Estimates, from a fitted model

Columns: ML-estimated enthalpy of formation from the elements [eV atom⁻¹]; ML-estimated Debye temperature θ_D [kelvin]; ML-estimated heat conductivity [W/(m K)]
ReBa2KS2O12, -2.21 277 1.57
BaSe$_{6}$, -0.64 161 0.67
BrH$_{4}$Ga(SO$_{4}$)$_{2}$ (P321), -1.36 311 1.53
ErCl$_{2}$, -2.27 198 4.59
Pd$_{5}$As$_{2}$, -0.41 209 10.4
Ho$_{3}$Sb$_{8}$S$_{10}$Cl$_{13}$, -1.14 198 0.80
Rb$_{2}$CF$_{6}$ (Fm$\bar{3}$m), -2.65 179 1.17
K$_{9}$Pr$_{3}$ZnCl$_{20}$, -2.36 203 0.67
NaBaF$_{3}$ (Pnma), -3.71 343 2.19
TlSeH, -0.18 115 0.79
KC$_{3}$, 0.11 282 12.8
Mg2Zn7F18, -2.92 441 4.90
Si$_{2}$P$_{2}$O, -1.02 448 11.2
SrAu$_{2}$(SO$_{4}$)$_{4}$, -1.39 239 2.71
NaH3F4, -2.04 306 2.72
PdAg2SnS4, -0.33 197 0.78